# Properties predicted by machine learning for possibly hypothetical materials (not first-principles results)

With ML-r2SCAN with spin–orbit coupling, we obtain for Tl₂Ba₂Ge₂O₇ (space group P-3m1) a r2SCAN+SOC band gap of 3.3 eV.
Calculations on C₁₀H₆F₂I₄ (space group P6₃/m) with ML-r2SCAN with spin–orbit coupling yield a r2SCAN+SOC band gap of 3.0 eV.